Bi₂SnO₂S₃ in Pnma, No. 62 by ML-DFT (r2SCAN) => electronic permittivity 8.6
Ce2USe5 in Pnma by ML-hybrid DFT (HSE06) => electronic permittivity 8.3
BaTlAs2RhO7 in R32 by ML-DFT (r2SCAN) => electronic permittivity by r2SCAN 4.30
Sr₂Mg₃Ag₄HgGe₂Te₁₆ in I-42m, No. 121 by ML-DFT (r2SCAN) => electronic permittivity by r2SCAN 11.4
Ca₇Zn₂As₂Se₆ in P-3m1, No. 164 by ML-DFT (r2SCAN) => electronic permittivity by r2SCAN 6.32
K₆Zn₃Mo₇OsS₂₂ in C2/c, No. 15 by ML-DFT (r2SCAN) => electronic permittivity by r2SCAN 6.56
NaHgSiS₃ in Cc, No. 9 by ML-hybrid DFT (HSE06) => electronic permittivity 4.95
Y3Al5O12 in Ia-3d by ML-hybrid DFT (HSE06) => electronic permittivity 3.30
Li₂CoSe₂ in Ibam, No. 72 by ML-hybrid DFT (HSE06) => electronic permittivity 5.26
Mg₃Mo₇O₂₄ in P-1, No. 2 by ML-r²SCAN+U and HSE06 => electronic permittivity 3.28
C₁₈H₁₆N₂S₃ in C2/c, No. 15 by ML-hybrid DFT (HSE06) => electronic permittivity 3.18
InAg₂Sn₄I₅Br₆ in I4/mcm, No. 140 by ML-hybrid DFT (HSE06) => electronic permittivity 6.10